Machine-learning estimates, not calculations

Q: What does ML-estimated r2SCAN+rVV10 give for a hexagonal Ru(0001)/tetragonal LaCuOS(102) junction (remark: this method failed a lab check: work of separation)?
A: The separation work is 1.68 J m-2.